Crystal  Space group  System  Method  Remark  Result
Cs2Sb2As4Te  P-1  Vac(Cs) defect, in the growth that favours it most  ML-r2SCAN+rVV10 with HSE06 band edges  further charges may be stable  defect formation enthalpy with the Fermi energy at midgap 0.57 eV
Ir(111) on top of Ta2O5(110) (B-type pentoxide structure)  -  -  ML-r2SCAN+rVV10 with HSE06 band edges  -  Schottky barrier height for electrons 2.27 eV
Ba4CaTe5  R-3m  -  ML-HSE  -  clamped-ion dielectric permittivity ε(∞) 5.43
(20-1) NaBiO surface  C2/m  -  ML-r2SCAN+rVV10  -  workfunction 3.35 eV
(001) ScAl2 surface  I4/mmm  -  ML-r²SCAN  -  surface energy per unit area 1.43 J/m^2
K0.5Ag0.5NbO3/SrSnO3 on PbHfO3(001)  -  -  an ML model of a dielectric-dependent hybrid+SOC  this method failed a lab check  conduction band offset ΔEc (positive if lower in K0.5Ag0.5NbO3) 0.44 eV
Be2ZnP2  P3m1  Zn(P) defect  ML-HSE  further charges may be stable  (+/0) charge transition level above the VBM 0.62 eV
InSe  P63/mmc  Bi(Se) defect  an ML model of the study of a defect (r2SCAN+rVV10, against HSE06's band edges)  further charges may be stable  defect formation energy for a midgap Fermi level, minimized over the allowed atomic chemical potentials 1.09 eV
AlAgTe2  P-421m  -  ML-r2SCANh  without LO-TO splitting  top zone-centre optical mode 338 cm^-1
BaCe2V6Ag3F48  F-43m  -  ML-r2SCAN+rVV10  without LO-TO splitting  top zone-centre optical mode 826 cm^-1
GaAsSb (Sb fraction 0.5)/CdMgS (Cd fraction 0.5) heterostructure (substrate: ZnSe(001))  -  -  ML-HSE06+SOC  this method failed a lab check  conduction band offset ΔEc (positive if lower in GaAs0.5Sb0.5) -0.25 eV
(20-1) FeMn6In3 surface  P21/m  -  ML-r²SCAN  -  workfunction 4.20 eV
Yb2NiSc8  P4/mmm  -  ML-r²SCAN  -  incompressibility 49.7 GPa
non-crystalline H62C23Ge10O5 (2.336 g/cc)  -  -  ML-r2SCAN+rVV10  a learned potential made the glass  modulus of elasticity in tension 152 GPa
Na3Cd2PdO6  C2/m  -  ML-r²SCAN  -  shear modulus of elasticity 43.9 GPa
(100) Rb2YBiTe4 surface  P2/m  -  ML-r2SCAN+rVV10  -  ionization potential (IP) 4.03 eV
amorphous Sb82Al18 oxide  -  -  ML-r²SCAN  a learned potential made the glass  energy of formation -1.98 eV atom⁻¹
Ga4SeS5  Pmmn  -  ML-r2SCAN+rVV10  -  conduction-band effective mass 0.28 m₀
DyGdSe2S  P3m1  temperature: 300  ML-r²SCAN  -  directionally averaged lattice thermal conductivity κl at 300 K for a monoisotopic composition (Peierls–Boltzmann equation, r2SCAN) 3.6 W/m-K
Ti3FeCo4  Im-3m  -  ML-r²SCAN  -  electron-phonon resistivity at 300 K 18.8 uOhm cm
(101) AsTeF surface  P212121  -  ML-r2SCAN+rVV10  -  ionization potential (IP) 5.60 eV
In0.3125Ga0.6875As0.5P0.5/HgCdS (Hg fraction 0.5) heterostructure (substrate: InP(001))  -  -  ML-HSE06+SOC  this method failed a lab check  conduction band offset ΔEc (positive if lower in In0.3125Ga0.6875As0.5P0.5) -0.66 eV
LaAl0.25Ga0.75O3/PbTiO3 heterostructure (substrate: LaAl0.25Sc0.75O3(001))  -  -  an ML model of a dielectric-dependent hybrid+SOC  this method failed a lab check  valence band offset ΔEv (positive if lower in PbTiO3) -1.09 eV
Mo(110) on SrF2(111) (fluorite structure)  -  -  ML-r2SCAN+rVV10 with HSE06 band edges  -  Schottky barrier height for electrons 2.86 eV